Rough figures, taken from calculations and perturbed at random

compound; space group; system; method; remark; result
AlN; -; diffusion of the In_Al-V_Al complex, q = -3; approximate DFT (r2SCAN); -; barrier to migration along the (0 0 1) plane 2.66 eV
GaN; -; Sn substitutional on Ga complexed with a Ga vacancy; approximate hybrid DFT (HSE06); -; association energy for neutral pair from neutral constituents (positive means attraction) 2.88 eV
Si; -; P at a substitutional site complexed with the Si self-interstitial; approximate hybrid DFT (HSE06); "the host may rearrange around P_Si–Si_i(+3); P_Si–Si_i(+1) has rearranged away from the named sites; at or just beyond a band edge in HSE06"; E_CBM - E(+/3+) 1.11 eV
SnO; P4/nmm, #129; diffusion of the N_O-V_O complex, tetragonal, q = +1; approximate hybrid DFT (HSE06); -; barrier to migration along the (0 0 1) plane 0.74 eV